Approximate values from a learned model for materials that may not exist.

We ran ML-r²SCAN on a TaAl<sub>3</sub> contact on GaN(000-1) and found that its energy per unit interface area is -0.40 J/m².
When CaCl<sub>6</sub>KU (#189) is calculated with ML-r²SCAN+U, the electron effective mass is 10.3 m₀.
We ran ML-r²SCAN on Rh4Ga8Mn (Cmce) and found that its ΔE<sub>f</sub> is -0.52 eV/atom.
When LaO<sub>3</sub>P (#167) (at a temperature of 300 K) is calculated with ML-r²SCAN+U, the κ<sub>lat</sub> without phonon-isotope scattering is 2.49 W/mK.
We ran ML-r²SCAN on Rb2MoS3O (Pma2) and found that its ΔE<sub>f</sub> is -1.43 eV/atom.
We ran ML-r²SCAN+rVV10 on Hg<sub>30</sub>Se<sub>21</sub>Te<sub>8</sub> (#25) and found that its elastic shear modulus is 11.8 GPa.
We ran ML-r²SCAN on a (101)-oriented Al<sub>3</sub>GaHf<sub>4</sub>O<sub>12</sub> surface (#8) and found that its specific surface energy is 1.41 J/m².
When LuY2Ga3O9 (P63cm) (temperature: 300) is calculated with ML-r²SCAN, the κ<sub>L</sub> (avg., isotopically pure, 300 K, r2SCAN-BTE) is 10.9 W/mK.
When a (001)-oriented AuPTm surface (#62) is calculated with ML-RPBE, the DFT-RPBE adsorption energy E<sub>ads</sub> of N is -0.02 eV.
When a (31-2)-oriented N<sub>2</sub>SSe<sub>2</sub>Y<sub>4</sub> surface (#12) is calculated with ML-r²SCAN, the ionization potential is 4.53 eV.
We ran ML-r²SCAN+rVV10 on AlBrHgSe (#156) and found that its electron effective mass is 0.35 m₀.
When ordered Ba<sub>0.5</sub>Ca<sub>0.5</sub>O<sub>2</sub> (#123) (at a temperature of 300 K) is calculated with ML-r²SCAN, the κ<sub>lat</sub> without phonon-isotope scattering is 3.6 W/mK.
We ran ML-r²SCAN on ordered Ga<sub>0.75</sub>Al<sub>0.25</sub>P (#121) and found that its electron effective mass is 0.39 m₀.
We ran ML-r²SCAN on Ba<sub>3</sub>H<sub>6</sub>ORu (#127) (at a temperature of 300 K) and found that its κ<sub>lat</sub> without phonon-isotope scattering is 3.7 W/mK.
We ran ML-r²SCAN on N<sub>2</sub>S<sub>3</sub>Zr<sub>6</sub> (#12) and found that its incompressibility is 150 GPa.
We ran ML-r²SCAN+rVV10 on amorphous Zr54Sr34P12 oxide (remark: a learned potential made the glass) and found that its Young's modulus is 84 GPa.
When a K<sub>2</sub>Se<sub>3</sub>(110)/CaCrO<sub>4</sub>(110) stack is calculated with ML-r²SCAN+rVV10 with HSE06 band edges, the hole barrier from K<sub>2</sub>Se<sub>3</sub> into CaCrO<sub>4</sub> is 2.81 eV.
We ran an ML model of a dielectric-dependent hybrid+SOC on the junction between LaAl<sub>x</sub>Lu<sub>1−x</sub>O<sub>3</sub> (x = 0.5) and PbHfO<sub>3</sub>, (001) orientation, at the in-plane lattice constant of GdScO<sub>3</sub> (remark: this method failed a lab check) and found that its electron barrier from LaAl<sub>0.5</sub>Lu<sub>0.5</sub>O<sub>3</sub> into PbHfO<sub>3</sub> is -2.82 eV.
When a film of Hf(0001) on FeAs<sub>2</sub>(010) is calculated with ML-r²SCAN+rVV10 (remark: this method failed a lab check), the work of interfacial separation is 3.36 J/m².
We ran ML-r²SCAN on Ag<sub>3</sub>BaH<sub>12</sub> (#14) and found that its estimated band gap E<sub>g</sub> is 0.00 eV.
When YSe(100)/cubic C(111) is calculated with ML-r²SCAN+rVV10 with HSE06 band edges (remark: this method failed a lab check), the barrier height Φ<sub>Bn</sub> is 4.14 eV.
We ran ML-r²SCAN on the (0001) surface of CaHfO3 (R-3) and found that its ionization potential is 4.17 eV.
We ran ML-HSE on Nb<sub>3</sub>O<sub>10</sub>Sr<sub>4</sub> (#14) and found that its estimated band gap E<sub>g</sub> is 0.00 eV.
We ran ML-RPBE on a (110)-oriented Cs<sub>2</sub>GeHgTe<sub>4</sub> surface (#15) and found that its DFT-RPBE adsorption energy E<sub>ads</sub> of S is 0.35 eV.
We ran ML-r²SCAN with HSE06 band edges on a substitutional Al impurity at the Mg site (AlMg) in Ca<sub>4</sub>MgN<sub>6</sub>Si<sub>2</sub> (#70) (under the most favorable growth conditions for the defect) (remark: further charges may be stable) and found that its E<sub>form</sub> (E<sub>F</sub> at midgap) is 0.86 eV.
We ran ML-r²SCAN+rVV10 with HSE06 band edges on a SrNb<sub>2</sub>O<sub>6</sub>(011)/Al<sub>5</sub>C<sub>3</sub>N(0001) stack and found that its hole barrier from SrNb<sub>2</sub>O<sub>6</sub> into Al<sub>5</sub>C<sub>3</sub>N is -2.82 eV.
When a film of TiAl<sub>3</sub>(001) on Cu<sub>3</sub>Al(001) is calculated with ML-r²SCAN+rVV10 (remark: this method failed a lab check), the work of interfacial separation is 3.34 J/m².
We ran ML-r²SCAN+rVV10 with HSE06 band edges on monolayer GaTe contacted by Hf(0001) (remark: this method failed a lab check) and found that its barrier height Φ<sub>Bn</sub> is 0.73 eV.
We ran ML-r²SCAN+rVV10 on a film of Zn<sub>3</sub>P<sub>2</sub>(100) on monoclinic BiVO<sub>4</sub>(010) (remark: this method failed a lab check) and found that its work of interfacial separation is 0.78 J/m².
When TaC on Ga2AsSb(001) is calculated with ML-r²SCAN, the energy per unit interface area is 1.41 J/m².
We ran ML-r²SCAN on LiNaO<sub>2</sub>Sn (#4) and found that its hole effective mass is 1.38 m₀.
We ran ML-r²SCAN+rVV10 with HSE06 band edges on a Pr interstitial (Pr<sub>i</sub>) in K<sub>4</sub>Pr<sub>2</sub>S<sub>5</sub>Se<sub>2</sub> (#3) (under the most favorable growth conditions for the defect) (remark: further charges may be stable) and found that its E<sub>form</sub> (E<sub>F</sub> at midgap) is 3.50 eV.